Ti$_2$Zn$_5$ (space group #166), migration of the Zn vacancy, path: the easiest by ML-r2SCAN on a learned potential's paths -> migration barrier 0.32 eV
GdUTaGaFe$_2$(001) (space group #35) by ML-r2SCAN -> surface energy 1.69 J/m2
In$_4$WO$_5$(100) (space group #79) by ML-r2SCAN -> work function 3.93 eV
ScCuAs2 (space group P4/nmm), (001) surface by ML-r2SCAN -> work function 5.18 eV
melt-quenched amorphous Si$_{35}$H$_{34}$N$_{25}$O$_6$ (2.348 g/cc) by ML-r2SCAN+rVV10 (remark: a learned potential made the glass) -> Young's modulus 100 GPa
ScC3N5 (space group Imm2), (015) surface, from the bulk band edges by ML-HSE06 -> ionization energy 6.97 eV
LiPtBi(100) (space group #216) by ML-RPBE -> adsorption energy of CO by RPBE -1.01 eV
Cs$_9$Y$_6$Sc$_2$InSe$_{18}$ (space group #4) by ML-r2SCAN -> shear modulus 18.1 GPa
NaWSbO$_6$ (space group #74) by ML-r2SCAN -> hole mass 2.50 m_e
NaBaAlWO6 (space group P42/mmc), (112) surface by ML-r2SCAN -> ionization energy 6.15 eV
trigonal SmAl3Br12 (space group No. 152) by ML-r2SCAN+rVV10 -> mean electron effective mass 12.9 m_e
amorphous Al61Lu39 oxide by ML-r2SCAN+rVV10 (remark: a learned potential made the glass) -> formation energy -3.45 eV/atom
GeS$_2$ (space group #14), Ge$_\text{S}$ by ML-HSE06 (remark: further charges may be stable) -> transition level above valence band (0/-1) 2.45 eV
Fm-3m Cu(111) on R-3m Sr3P2O8(0001) by ML-r2SCAN+rVV10 with HSE06 band edges (remark: this method failed a lab check) -> electron barrier 5.15 eV
MnFe (space group #51) by ML-r2SCAN (remark: without LO-TO splitting) -> highest zone-center phonon frequency 270 cm-1
ML antimonene/lead(111) interface by ML-r2SCAN+rVV10 -> unrelaxed work of separation 0.42 J/m²